Estimates, from a fitted model

The ML-estimated c-axis lattice constant of NaClF4 (I4/mcm, No. 140) is 7.73 Å.